Properties predicted by machine learning for real and hypothetical materials (not simulated directly)

When Mg2Zn3Ti5O15 (space group Cc) is calculated with ML-r2SCAN+U, the optical dielectric constant is 4.82.

When Mo2SiO8 (space group C222_1) is calculated with ML-r2SCAN, the electronic part of the relative permittivity at the r²SCAN level is 4.25.

We ran ML-r2SCAN on Ca9Hg2Te9 (space group I4/mmm) and found that its electronic part of the relative permittivity at the r²SCAN level is 7.39.

When BaSF (space group Cmce) is calculated with ML-r2SCAN, the optical dielectric constant is 3.61.

We ran ML-r2SCANh on Nd3AlO6 (space group Cmc2_1) and found that its optical dielectric constant is 3.68.

We ran ML-r2SCAN+U+rVV10 and HSE06 on ScRh2BrCl2O3 (space group P3m1) and found that its optical dielectric constant is 5.20.

We ran ML-HSE06 on LiCaH3 (space group Pm-3m) and found that its optical dielectric constant is 4.01.

We ran ML-r2SCAN+rVV10 and HSE06 on Ag2MnAs2S6 (space group C2/c) and found that its optical dielectric constant is 7.07.

When La3UO7 (space group Cmcm) is calculated with ML-HSE06, the optical dielectric constant is 4.12.

When K3Dy2YTe6 (space group C2/m) is calculated with ML-r2SCAN, the electronic part of the relative permittivity at the r²SCAN level is 5.88.

We ran ML-r2SCAN on Li2CeS3 (space group C2/c) and found that its electronic part of the relative permittivity at the r²SCAN level is 7.11.

We ran ML-r2SCAN+U and PBEsol+U on Co3(PO4)2 (space group P2_1/c) and found that its optical dielectric constant is 3.35.

We ran ML-r2SCAN on AgHg2GaTe4 (space group I-42m) and found that its electronic part of the relative permittivity at the r²SCAN level is 12.8.

When GdLu2BiO6 (space group C2/c) is calculated with ML-r2SCAN, the optical dielectric constant is 4.54.

When ZnW2O6 (space group Cc) is calculated with ML-r2SCAN+U and PBEsol+U, the optical dielectric constant is 8.2.

When K4Pr2Po3S4 (space group P2) is calculated with ML-r2SCAN, the electronic part of the relative permittivity at the r²SCAN level is 6.19.

We ran ML-r2SCAN on Y2O2(CN2) (space group P6_3/mmc) and found that its optical dielectric constant is 3.77.

We ran ML-r2SCAN on TbYO3 (space group P-1) and found that its electronic part of the relative permittivity at the r²SCAN level is 3.86.

When K3Na9Ir4C24N24 (space group P-1) is calculated with ML-HSE06, the optical dielectric constant is 2.47.

When KMgVO4 (space group R-3) is calculated with ML-r2SCAN, the optical dielectric constant is 2.78.

We ran ML-r2SCAN on NaIn2PSe2 (space group I-4m2) and found that its electronic part of the relative permittivity at the r²SCAN level is 6.38.

When KZn2F5 (space group Cmcm) is calculated with ML-r2SCAN0, the optical dielectric constant is 2.07.

We ran ML-r2SCAN on Rb2PAu2Se2S4 (space group I222) and found that its optical dielectric constant is 4.80.

We ran ML-r2SCAN on NaCF2 (space group I-4) and found that its optical dielectric constant is 1.95.

When Li(NH3)2NH2 (space group C2221) is calculated with ML-r2SCAN and r2SCAN+rVV10, the optical dielectric constant is 2.47.

We ran ML-r2SCAN on SrCaHg4As2N2 (space group P-3m1) and found that its optical dielectric constant is 14.2.

When Cu2MgZrO4 (space group Cm) is calculated with ML-r2SCAN, the optical dielectric constant is 5.00.

We ran ML-r2SCAN on Li6Si4Te6Se3S2 (space group Cmc2_1) and found that its electronic part of the relative permittivity at the r²SCAN level is 5.23.

When Na3LaO3 (space group Pm-3m) is calculated with ML-r2SCAN, the electronic part of the relative permittivity at the r²SCAN level is 3.47.

We ran ML-r2SCANh on Bi25O38 (space group P1) and found that its optical dielectric constant is 5.45.

When Li3Ca2NbN4 (space group P6_3/m) is calculated with ML-r2SCAN, the optical dielectric constant is 5.14.

We ran ML-HSE06 on Ca2CoNb2O8 (space group C2/c) and found that its optical dielectric constant is 4.13.